Estimates, from a fitted model

Table. ML-estimated band gap [eV].
AgB3S6Sr = 2.85
Ba2CrMgO6 = 1.57
Li2O6WZr = 3.87
ScSbNi0.05Pd0.95 = 0.23
Al2GeO6Pb = 4.28
CrClSe0.05S0.95 = 1.52
olivine-type GeMg2S4 = 3.17
Cu2GeSe0.54S2.46 = 1.54
Ba3Al0.05Ga0.95S4Br = 3.62
Li0.7H0.3BiPd2O4 = 1.40
Ag5NaP2S8 = 2.51
CrO6Ru2 = 0.32
CsPb0.04Sn0.96I3 = 1.27
Ho2Te5Zr = 0.25
Cd6INS5 = 1.98
NdFe0.9Cr0.1O3 = 2.01
Co3Fe4NdO9 = 1.19
TlBr0.97Cl0.03 = 2.78
Li2Rb2S4Ti = 3.01
Li0.7Cu1.3ZnSnS4 = 1.74
CdCsLiS2 = 3.15
Cd2Se3 = 1.42
V2Cu0.45Zn2.55O8 = 2.40
K0.0986Cd0.8874Te0.755Sb0.259 = 1.03